Crystal & Space group & System & Functional & Remark & Result \\
\hline
Ca15PoS14 & P-3m1 & neutral vacancy on the sulfur sublattice, sulfur-rich environment & ML-r2SCAN+rVV10 & - & E_f 5.35 eV \\
Zn5Mg5Li4As4N4 & P-42m & - & ML-r²SCAN & - & formation energy per atom -0.63 eV per atom \\
VTaSr2O6 (0001) surface & R-3 & - & ML-r²SCAN & - & r2SCAN-calculated adsorption energy E_ads for NH3 -1.11 eV \\
Ni3Ga/SiO2 stack & - & - & ML-r²SCAN & a learned potential made the glass; this method failed a lab check & effective metal work function 4.34 eV \\